crystal	functional	remark	result
InₓAl₁₋ₓP (x = 0.3125)/GaP₁₋ₓSbₓ (x = 0.375) heterostructure grown on GaAs(001)	ML-HSE06 + SOC	this method failed a lab check	conduction band offset ΔE_c (positive if lower in In₀.₃₁₂₅Al₀.₆₈₇₅P) 0.39 eV
Ge0.875Sn0.125/InAs0.1875P0.8125 on InP(001)	ML-HSE06 + SOC	this method failed a lab check	conduction band offset ΔE_c (positive if lower in Ge₀.₈₇₅Sn₀.₁₂₅) 0.17 eV
AlP/In₀.₃₇₅Ga₀.₆₂₅As₀.₃₁₂₅P₀.₆₈₇₅ heterostructure grown on GaAs(001)	ML-HSE06 + SOC	this method failed a lab check	conduction band offset ΔE_c (positive if lower in AlP) 0.36 eV
Si₀.₄₆₈₇₅Ge₀.₄₃₇₅Sn₀.₀₉₃₇₅/Si₀.₇₈₁₂₅Ge₀.₀₉₃₇₅Sn₀.₁₂₅ heterostructure grown on In₀.₈₁₂₅Ga₀.₁₈₇₅P(001)	ML-HSE06 + SOC	this method failed a lab check	conduction band offset ΔE_c (positive if lower in Si₀.₄₆₈₇₅Ge₀.₄₃₇₅Sn₀.₀₉₃₇₅) -0.15 eV
GaSb/MgSe heterostructure grown on In₀.₁₂₅Al₀.₈₇₅As(001)	ML-HSE06 + SOC	this method failed a lab check	conduction band offset ΔE_c (positive if lower in GaSb) 0.12 eV
GaAs₁₋ₓSbₓ (x = 0.75)/InₓGa₁₋ₓAs (x = 0.75) heterostructure grown on InP(001)	ML-HSE06 + SOC	this method failed a lab check	conduction band offset ΔE_c (positive if lower in GaAs₀.₂₅Sb₀.₇₅) -0.75 eV
InAs0.5P0.5/In0.4375Al0.375Ga0.1875As on GaAs(001)	ML-HSE06 + SOC	this method failed a lab check	conduction band offset ΔE_c (positive if lower in InAs₀.₅P₀.₅) 0.40 eV
InₓGa₁₋ₓP (x = 0.1875)/Ge₁₋ₓSnₓ (x = 0.125) heterostructure grown on GaP₀.₈₇₅Sb₀.₁₂₅(001)	ML-HSE06 + SOC	this method failed a lab check	conduction band offset ΔE_c (positive if lower in In₀.₁₈₇₅Ga₀.₈₁₂₅P) -0.46 eV